These calculated values have been blurred a little, so none is exact

Compound  Symmetry  Case  Theory  Remark  Result
InGaZnO4  P2/m  one N atom in place of a host O atom immediately neighbouring an empty O lattice site, an ordered alloy  approximate HSE06  N_O–v_O(+6) may not be converged; the host may rearrange around N_O–v_O(+4); N_O–v_O(+4) may not be converged  CBM-referenced depth of ε(+6/+4) 2.62 eV
Hf0.5Zr0.5O2 in hafnia's polar orthorhombic form, with Hf and Zr in alternate (001) planes  -  Si on Hf's site next to Si on Hf's site  approximate HSE06  some electrons of Si_Hf–Si_Hf(-2) may be the host's own  distance of the 0/-2 level below the conduction band 0.71 eV
theta-Al2O3  -  Mg in place of one Al atom beside Ga substituting for Al  approximate HSE06  -  transition level below conduction band (0/-1) 5.98 eV
monoclinic HfO2  -  complex of a Nb_Hf substitution and a H atom at an interstitial site  approximate HSE06  -  transition level below conduction band (0/-1) 1.43 eV
hexagonal La2O3  P-3m1  Si_La substitutional defect next to one H atom in an interstitial position  approximate HSE06  -  transition level below conduction band (+2/0) 2.16 eV
wurtzite GaN  -  Mn at a Ga site next to a Li atom at an interstitial site  approximate HSE06  -  ε(+1/0) measured down from the conduction band edge 2.47 eV
4H-SiC  -  nearest-neighbour pair of a vacant C site and a single Cl atom replacing C  approximate HSE06  Cl_C–v_C(0) has rearranged away from the named sites; Cl_C–v_C(-1) has rearranged away from the named sites  transition level below conduction band (0/-1) 0.46 eV
bixbyite Y2O3  -  1NN complex of F occupying one O site with a single F atom replacing O  approximate HSE06  -  transition level below conduction band (0/-1) 0.5 eV
tetragonal rutile SnO2  -  Ca on Sn's site  approximate HSE06  -  transition level below conduction band (0/-1) 1.76 eV
sinoite (Si2N2O)  -  B on Si's site next to a vacancy of O  approximate HSE06  -  depth of the 0/-1 level below the CBM 2.58 eV